Estimated by a model fitted to DFT

At the surrogate HSE06 level, Ga at a Ge site paired with a Cu interstitial in germanium shows a binding energy (positive if they attract) (Ga_Ge(-1) + Cu_i(+1) → Ga_Ge–Cu_i(0)) of 0.41 eV.